According to ML-r²SCAN+U, FeAl2Rh3O9 [P63/mmc] has a gap to the next-higher conduction band in the same spin channel of 0.0 eV.
At the ML-r²SCAN level, intermetallic TaNi4Pt [F-43m, #216] shows a DOS at the Fermi level (SOC included) of 0.54 per eV per atom.
According to ML-r²SCAN, the strontium silver gold arsenide Sr2AgAu3As4 [P-4m2, #115] has an rms Fermi velocity ⟨v_F²⟩^(1/2) of 5.9 ×10⁵ m/s.
At the ML-r²SCAN+U and HSE06 level, the strontium copper manganese fluoride SrCuMnF6 [C2, #5] shows a normal-incidence reflectance below the band gap of 0.039.